Estimates for ideal, clean interfaces

crystal	theory	remark	W_sep [J m-2]
film of Ru(0001) on WO2(111) (tugarinovite structure)	ML-estimated r2SCAN+rVV10	this method has passed no lab check, and failed one on pairs that react	2.82